Approximate values from a learned model for materials that may not exist (not calculations):

compound	space group	theory	surface energy [J/m²]
VB2(21-30) slab	P63/mmc	ML-r2SCAN	3.22